These calculated values have been blurred a little, so none is exact

Compound, Space group, System, Functional, Remark, Result
NiSi2, -, "Ge_Ni bound to a nearest-neighbour Ni vacancy, fluorite-type", approximate r2SCAN, "In r2SCAN the search met a form with two or more host atoms on other elements' sites, 3.1 eV under the path's top", diffusion barrier (in all three dimensions) 2.72 eV
CdTe, -, "0 state of C on interstitial sites, zinc-blende, unpaired electrons: 2", approximate r2SCAN, "If the spin changes on the way, to 0 unpaired electrons, the barrier in r2SCAN could be as low as 0.78 eV; If the spin changes on the way, to 0 unpaired electrons, the barrier in HSE06 could be as low as 0.80 eV", diffusion barrier (in all three dimensions) 1.14 eV
2H-WSe2, -, first-neighbour pair formed by Ta substituting for W and a vacancy left by a missing W atom, approximate HSE06, -, energy gain upon Ta_W(-1) + v_W(0) + h⁺ → Ta_W–v_W(0) 0.57 eV
InP, F-43m, "Co migration by the interstitial mechanism, zinc-blende, charge +1, unpaired electrons: 2", approximate r2SCAN, "The search reached its limit of time before it had tried every likely hop, so a lower path is likelier than usual", migration barrier (in all three dimensions) 0.2 eV
4H-SiC, -, nearest-neighbour pair of Be at a site normally held by Si and the Al-on-Si substitution, approximate HSE06, -, binding energy for Al_Si(0) + Be_Si(0) → Al_Si–Be_Si(0) 0.57 eV
monoclinic HfO2, P21/c, complex of S substituting for O and interstitial Cu, approximate HSE06, a level of S_O–Cu_i may be missing, +4/+2 transition level relative to the CBM (downward) 4.5 eV
zinc-blende GaP, -, O interstitial in charge state 0, approximate r2SCAN, -, activation energy for migration (in all three dimensions) 2.16 eV
cubic BN, -, substitutional beryllium on the boron sublattice paired with a carbon atom occupying a boron site, approximate HSE06, -, binding energy of the complex formed via Be_B(-1) + C_B(-1) → Be_B–C_B(-2) -0.12 eV
zinc-blende ZnS, -, nearest-neighbor pair of a H_i interstitial and a V_S vacancy, approximate HSE06, -, transition level above valence band (+3/+1) 0.07 eV
monoclinic ZrO2, -, F_O-V_O pair, approximate HSE06, -, E_B (neutral) 1.28 eV
MgO, Fm-3m, N_O-H_i complex, approximate HSE06, N_O–H_i(+4) may not be converged, thermodynamic charge transition level (+4/+1) from the valence band 0.63 eV
α-quartz SiO2, -, Al in place of one Si atom paired with substitutional C on the Si sublattice, approximate HSE06, -, binding energy (positive if they attract) (Al_Si(0) + C_Si(0) → Al_Si–C_Si(0)) 0.91 eV
La2O3, -, "C_i [-2], hexagonal", approximate r2SCAN, -, migration energy (within the (0 0 1) plane) 2.05 eV
germanium, -, S at a site normally held by Ge immediately neighbouring a single O interstitial, approximate HSE06, at or just beyond a band edge in HSE06, 0/-1 thermodynamic level (from VBM) 1.2 eV
alpha-Al2O3, R-3c, complex of the C_O substitutional defect and the C-on-Al substitution at nearest-neighbour separation, approximate HSE06, the host may rearrange around C_Al–C_O(+4); a level of C_Al–C_O may be missing, ε(+4/+3) referenced to the valence band edge 1.53 eV
wurtzite AlN, -, first-neighbour pair formed by a single Al vacancy and a single H interstitial, approximate HSE06, v_Al can rearrange into a lower defect, charge-conserving binding energy for v_Al(-3) + H_i(+1) → v_Al–H_i(-2) 4.38 eV
bixbyite In2O3, -, N on O's site next to Sn on In's site, approximate HSE06, the host may rearrange around N_O–Sn_In(+3), +3/+2 ionization level above the VBM 1.55 eV
rutile GeO2, -, H_i interstitial beside the O vacancy, approximate HSE06, -, binding energy (positive if they attract) (v_O(+2) + H_i(+1) → v_O–H_i(+3)) -0.57 eV
zinc-blende GaAs, -, N_As-S_As pair, approximate HSE06, -, E_B (neutral) -0.21 eV
diamond cubic Si, Fd-3m, Pt on Si's site next to interstitial Na, approximate HSE06, -, binding energy (positive if they attract) (Pt_Si(0) + Na_i(+1) → Pt_Si–Na_i(+1)) 0.32 eV
β-Ga2O3, -, nearest-neighbor pair of a nitrogen atom occupying an oxygen site and substitutional lithium on the gallium sublattice, approximate HSE06, Li_Ga–N_O(+5) has rearranged away from the named sites; the host may rearrange around Li_Ga–N_O(+5); Li_Ga–N_O(+5) may not be converged, transition level above valence band (+5/+3) 0.79 eV
InGaZnO4, P2/m, "interstitial F beside a F_i interstitial, an ordered alloy", approximate HSE06, F_i can rearrange into a lower defect, binding energy (positive if they attract) (F_i(0) + F_i(0) → F_i–F_i(0)) 2.59 eV
alpha-GaN, -, H interstitial beside Mn at a Ga site, approximate HSE06, -, energy released by the reaction Mn_Ga(-1) + H_i(+1) → Mn_Ga–H_i(0) 0.99 eV
β-Si3N4, -, P_int with charge -1, approximate HSE06, -, hopping barrier for long-range diffusion (along [0 0 1]) 0.8 eV
rock-salt TaC, -, vacancy-mediated Mg_Ta (V_Ta partner), approximate r2SCAN, "The lowest form has the vacancy as far from the guest as the definition allows, so they may repel, and be kept together only by the definition", kinetic barrier to long-range diffusion (in all three dimensions) 5.03 eV
BAs, -, "Se_As + V_As complex, q = 0, zinc-blende", approximate r2SCAN, "In r2SCAN the search met a form with two or more host atoms on other elements' sites, 4.9 eV under the path's top; The r2SCAN search in 64 sites also met a path whose top is at only about 6.1 eV; The program warned of unstable_filling at the lowest form or on the highest hop, so an electronic state may not be the lowest; At the highest saddle the closed shell isn't the lowest electronic state", migration enthalpy (in all three dimensions) 6.47 eV
C, -, "Mn on interstitial sites in charge state 0, diamond-cubic, unpaired electrons: 1", approximate HSE06, "If the spin changes on the way, to 3 unpaired electrons, the barrier in r2SCAN could be as low as 1.38 eV; If the spin changes on the way, to 3 unpaired electrons, the barrier in HSE06 could be as low as 0.82 eV", rate-limiting migration barrier (in all three dimensions) 1.52 eV
HfZrO4, Pc, "yttrium in place of one hafnium atom paired with a hydrogen interstitial, an ordered alloy", approximate HSE06, -, transition level above valence band (0/-2) 4.04 eV
2H-MoS2, P63/mmc, F at a S site paired with Ta substituting for Mo, approximate HSE06, -, transition level above valence band (0/-1) 1.31 eV
SnO2, P42/mnm, "Br migration by the interstitial mechanism, rutile, charge -1", approximate HSE06, "In r2SCAN a form with the displaced host atom further from the guest, or the host further rearranged, lies up to 0.5 eV below the lowest compact form", diffusion barrier (along [0 0 1]) 0.7 eV
ZnTe, F-43m, "Cu_Zn with a neighbouring V_Zn in the -2 charge state, zinc-blende, unpaired electrons: 1", approximate r2SCAN, "At the lowest form or the saddle a carrier is only weakly bound, and spreads over much of the supercell", migration barrier (in all three dimensions) 1.2 eV